Machine-learning estimates, not calculations

- trigonal BiPO4(10-10)/rhombohedral AlF3(10-14) junction: estimated r2SCAN+rVV10 work of interfacial separation 1.1 J m-2